NaTa0.25Sb0.75O3/NaSbO3 on CaTiO3(001) / an ML model of a dielectric-dependent hybrid + spin-orbit coupling (remark: this method failed a lab check) / ΔEv (first layer relative to the second layer) 0.13 eV